## non-crystalline Si₂₁.₉Mg₂₀.₃O₄₅.₁N₁₂.₇
ML-r2SCAN results
remark: a learned potential made the glass
predicted Eg including tail states: 3.39 eV

## non-crystalline Mg₂₁.₃Ge₁₂.₁Al₈.₄O₅₈.₂
ML-r2SCAN results
remark: a learned potential made the glass
predicted Eg including tail states: 3.59 eV